# Output of a DFT surrogate

Within ML-r2SCAN with HSE06 band edges, Si on Ga's site in GaAs (space group P63mc) (remark: further charges may be stable) is found to have a transition level above valence band (+1/0) of 1.3 eV.
Within ML-DFT-HSE06, a La antisite on the Ga site in NaLaGa4O8 (space group Fddd, orthorhombic) (remark: further charges may be stable) is found to have a transition level above valence band (+1/0) of 1.0 eV.